Estimates from a network trained on simulations for materials that may not exist (not simulated directly):

rhombohedral Co2Na7O6 in R3
functional: ML-r2SCAN+U+rVV10 and HSE06
static relative permittivity: 7.7